Properties predicted by machine learning for possibly hypothetical materials (not simulated directly).

ML-r2SCAN+rVV10 run on amorphous Nb92Zr8 oxynitride with 47% N (remark: a learned potential made the glass) finished: formation energy per atom = -2.08 eV/atom
ML-r2SCAN+rVV10 with HSE06 band edges run on cubic ScF3(100) on cubic ZrOS(100), lattice match 3 finished: hole barrier from ScF3 into ZrOS = -4.42 eV
ML-r2SCAN+rVV10 run on tetragonal BaSr2Sb2 (barium strontium antimonide) in I4/mmm, no. 139 finished: modulus of rigidity = 11.4 GPa
ML-DFT-PBEsol run on tetragonal Ti-Au compound TiAu in P4/nmm, no. 129, (112) surface plane finished: surface energy σ = 1.95 J/m^2